Estimates from a network trained on simulations for possibly hypothetical materials (not first-principles results)

At the ML-r²SCAN+U level, RhCoF4 (I-42m) shows a mh* of 8.0 m_e.
At the ML-r2SCAN level, KCa2ZnSnF13 (P4/mmm) shows a static dielectric constant κ of 7.2.
According to ML-r²SCAN with hybrid band edges, an a-P0.7Ge0.3Se2.35/4H-SiC stack (remark: a learned potential made the glass; this method failed a lab check) has a conduction-edge offset (P0.7Ge0.3Se2.35 relative to 4H-SiC) of 1.04 eV.
At the ML-r²SCAN+rVV10 level, P-4m2 AlInP2(112) [zincblende (110)] on Pnma SrRuO3(010), fit 2 (remark: this method failed a lab check) shows an interfacial work of separation of 2.09 J/m2.